Estimates from a network trained on simulations for known or invented materials (not first-principles results)

crystal  space group  functional  electronic permittivity
C<sub>6</sub>H<sub>12</sub>Cl<sub>2</sub>GeSe<sub>2</sub>  Cmc2<sub>1</sub>, #36  ML-r2SCAN and r2SCAN+rVV10  3.5